ML-r2SCAN with HSE06 band edges gives a film of Hf3Rh5 on F-terminated diamond(111) (remark: this method failed a lab check) a Schottky barrier height for electrons of 0.55 eV. ML-r2SCAN with HSE06 band edges predicts that YRh on 3C-SiC(110) (remark: this method failed a lab check) has a Schottky barrier height for electrons of 0.62 eV. ML-r2SCAN with HSE06 band edges gives ZrGa2 on Cd2SeTe(001) (remark: this method failed a lab check) a Schottky barrier height for electrons of -0.01 eV. ML-r2SCAN with HSE06 band edges gives a film of PtSi on GaN(0001) (remark: this method failed a lab check) a Schottky barrier height for electrons of 1.06 eV. ML-r2SCAN with HSE06 band edges predicts that a film of LaC2 on ZnS(001) (remark: this method failed a lab check) has a Schottky barrier height for electrons of 0.71 eV. ML-r2SCAN with HSE06 band edges gives a film of Ti2Ga3 on 4H-SiC(0001) (remark: this method failed a lab check) a Schottky barrier height for electrons of 0.98 eV. ML-r2SCAN with HSE06 band edges predicts that Mg2Au on 6H-SiC(0001) (remark: this method failed a lab check) has a Schottky barrier height for electrons of 1.06 eV. ML-r2SCAN with HSE06 band edges predicts that LaOs2 on GaP(001) (remark: this method failed a lab check) has a Schottky barrier height for electrons of 0.98 eV. ML-r2SCAN with HSE06 band edges predicts that a film of TiZn3 on Ge(110) (remark: this method failed a lab check) has a Schottky barrier height for electrons of 0.47 eV. ML-r2SCAN with HSE06 band edges gives a film of ZrVSi on CdTe(001) (remark: this method failed a lab check) a Schottky barrier height for electrons of 0.43 eV. ML-r2SCAN with HSE06 band edges gives a film of YB2 on c-BN(110) (remark: this method failed a lab check) a Schottky barrier height for electrons of 2.51 eV. ML-r2SCAN with HSE06 band edges gives VAu2 on c-BN(001) (remark: this method failed a lab check) a Schottky barrier height for electrons of 3.12 eV. ML-r2SCAN with HSE06 band edges gives a film of CaBi2 on GaN(0001) (remark: this method failed a lab check) a Schottky barrier height for electrons of 0.85 eV. ML-r2SCAN with HSE06 band edges gives a film of BaSi6 on Si(100), with Ir segregated at the interface (remark: this method failed a lab check) a Schottky barrier height for electrons of 0.55 eV. ML-r2SCAN with HSE06 band edges predicts that a film of HfN on c-BN(110) (remark: this method failed a lab check) has a Schottky barrier height for electrons of 3.15 eV. ML-r2SCAN with HSE06 band edges predicts that a film of Er5Si3 on Ge(100) (remark: this method failed a lab check; 4f levels left out) has a Schottky barrier height for electrons of 0.29 eV. ML-r2SCAN with HSE06 band edges predicts that a film of HfOs on InAlAs2(110) (remark: this method failed a lab check) has a Schottky barrier height for electrons of 0.41 eV. ML-r2SCAN with HSE06 band edges gives a film of Re on H-terminated diamond(110) (remark: this method failed a lab check) a Schottky barrier height for electrons of 4.91 eV. ML-r2SCAN with HSE06 band edges gives a film of Ca2N on InAs(100) (remark: this method failed a lab check) a Schottky barrier height for electrons of -0.68 eV. ML-r2SCAN with HSE06 band edges predicts that a film of PdAs2 on AlN(000-1) (remark: this method failed a lab check) has a Schottky barrier height for electrons of 3.32 eV. ML-r2SCAN with HSE06 band edges predicts that a film of RhAs on AlN(0001) (remark: this method failed a lab check) has a Schottky barrier height for electrons of 2.35 eV. ML-r2SCAN with HSE06 band edges predicts that a film of Zr3Si2 on ZnO(000-1) (remark: this method failed a lab check) has a Schottky barrier height for electrons of 0.13 eV. ML-r2SCAN with HSE06 band edges predicts that a film of RhSb on β-Ga2O3(010) (remark: this method failed a lab check) has a Schottky barrier height for electrons of 1.08 eV. ML-r2SCAN with HSE06 band edges predicts that a film of ZrAg on c-BN(110) (remark: this method failed a lab check) has a Schottky barrier height for electrons of 3.02 eV.